* Ni(Mn) alloy at 750 K: ML-DFT-r2SCAN GB segregation free energy -0.21 eV
* Pd in Mo at 550 K: ML-DFT-r2SCAN GB segregation free energy -1.18 eV
* Cu(Rh) alloy at 800 K: ML-DFT-r2SCAN GB segregation free energy -0.13 eV
* Ga in Pd at 400 K: ML-DFT-r2SCAN GB segregation free energy -0.27 eV
* Ti(F) alloy at 400 K: ML-DFT-r2SCAN GB segregation free energy -0.23 eV
* Ir(Ti) alloy at 800 K: ML-DFT-r2SCAN GB segregation free energy -0.20 eV
* Sn in Ti at 750 K: ML-DFT-r2SCAN GB segregation free energy -0.23 eV
* Pd(V) alloy at 500 K: ML-DFT-r2SCAN GB segregation free energy -0.10 eV
* Al(F) alloy at 900 K: ML-DFT-r2SCAN GB segregation free energy -0.72 eV
* Pt(Au) alloy at 750 K: ML-DFT-r2SCAN GB segregation free energy -0.15 eV
* Co(F) alloy at 650 K: ML-DFT-r2SCAN GB segregation free energy -1.28 eV
* Au in Cu at 550 K: ML-DFT-r2SCAN GB segregation free energy -0.33 eV
* Mn in Ti at 800 K: ML-DFT-r2SCAN GB segregation free energy -0.17 eV
* Al(F) alloy at 550 K: ML-DFT-r2SCAN GB segregation free energy -0.76 eV
* Al(W) alloy at 800 K: ML-DFT-r2SCAN GB segregation free energy -0.35 eV
* Pt(C) alloy at 550 K: ML-DFT-r2SCAN GB segregation free energy -0.36 eV
* Al(Y) alloy at 550 K: ML-DFT-r2SCAN GB segregation free energy -0.93 eV
* Br-doped hcp-Co at 900 K: ML-DFT-r2SCAN GB segregation free energy -1.08 eV
* Co(Pt) alloy at 550 K: ML-DFT-r2SCAN GB segregation free energy -0.31 eV
* Tl in Co at 500 K: ML-DFT-r2SCAN GB segregation free energy -0.93 eV
* Sc in W at 650 K: ML-DFT-r2SCAN GB segregation free energy -0.72 eV
* Mg in Ag at 850 K: ML-DFT-r2SCAN GB segregation free energy -0.13 eV
* Tl in hcp Co at 750 K: ML-DFT-r2SCAN GB segregation free energy -0.82 eV
* Zr in Al at 800 K: ML-DFT-r2SCAN GB segregation free energy -0.43 eV